Neural-network predictions for known or invented materials (not calculations)

With ML-r²SCAN, we obtain for ZrO₂ with a NiZr metal gate (remark: a learned potential made the glass; this method failed a lab check) an effective work function of 3.7 eV. Calculations on Al₂O₃ with a Sc₃Mo metal gate, interfacial oxygen 4.5 nm⁻² with ML-r²SCAN (remark: a learned potential made the glass; this method failed a lab check) yield an effective work function of 3.3 eV.